README: all listed values are machine-learned estimates of what the stated method would give and should not be cited as calculations or measurements. Some random noise has been added.

Note on the WSi2/SiGe(110) heterointerface hosting the ruthenium interstitial (remark: an idealized interface): segregation energy with ML-estimated DFT (r2SCAN) is -1.82 eV.
For the segregation energy (final minus initial energy as the dopant leaves the semiconductor interior for the best interface site) for Ca5Ge3 on SiGe(110) with the Cr_i defect at the interface (remark: an idealized interface), the ML-estimated DFT (r2SCAN) value is -1.2 eV.
As for an extra zinc atom between lattice sites where Tl meets Ge(100) (remark: an idealized interface), the energy of segregation (dopant at the optimal interface site minus dopant in the semiconductor) with ML-estimated DFT (r2SCAN) comes out at about -1.7 eV.
Based on ML-estimated DFT (r2SCAN), the interface segregation energy (referenced to the dopant inside the semiconductor, negative if the best interface site attracts it) for the YRh2 (relaxed from COD 1537870)/SiGe(100) heterointerface hosting the gallium-on-Si substitution (remark: an idealized interface) is estimated at -0.7 eV.
For tin occupying one Si site at the buried interface of LaCu2-covered Si(100) (remark: an idealized interface), the ML-estimated DFT (r2SCAN) dopant segregation energy (positive if the dopant prefers the semiconductor interior to every interface site) is about -0.7 eV.
The ML-estimated DFT (r2SCAN) result for the minimum segregation energy (interface minus semiconductor interior, at the most favourable site) of substitutional tellurium on the Si site placed at the TiGe2 (C54)-on-Si(111) interface (remark: an idealized interface) is -1.44 eV.
ML-estimated DFT (r2SCAN) predicts the interface segregation energy for an interface between Ru2Si (Co2Si type) and SiGe(100) containing the H_i defect (remark: an idealized interface) to be about -0.9 eV.
Note that the ML-estimated DFT (r2SCAN) interface segregation energy (lowest-energy interface site minus semiconductor bulk site) for a single scandium interstitial at the a-ZrO1.71N0.19/SiGe3(001) interface (remark: an idealized interface; a learned potential made the glass) is -3.9 eV.
Going by ML-estimated DFT (r2SCAN), the interface segregation energy (referenced to the dopant inside the semiconductor, negative if the best interface site attracts it) for an extra aluminum atom between lattice sites at the PtGe2 (CaCl2 type)/Ge(111) interface (remark: an idealized interface) should be -2.6 eV.
If you need the minimum segregation energy (interface minus semiconductor interior, at the most favourable site) for the Zn_i defect at an interface site in the NiSi (MnP type)/Ge(110) stack (remark: an idealized interface), ML-estimated DFT (r2SCAN) gives -2.60 eV.
What does ML-estimated DFT (r2SCAN) give for the segregation energy per dopant atom of zirconium at an interstitial site placed at the LaGe (relaxed from COD 7222537)-on-Si(110) interface (remark: an idealized interface)? -2.3 eV.
The ML-estimated DFT (r2SCAN) number for the segregation energy per atom (most stable interface position minus a position inside the semiconductor) of the a-Ho0.7Si0.3O1.41N0.16/Ge(100) heterointerface hosting copper at an interstitial site (remark: an idealized interface; a learned potential made the glass) is -1.42 eV.
Property: energy of segregation (dopant at the optimal interface site minus dopant in the semiconductor); system: Sr5Ge3 on Si(110) with tin substituting for Si at the interface (remark: an idealized interface); ML-estimated DFT (r2SCAN) value: -0.8 eV.
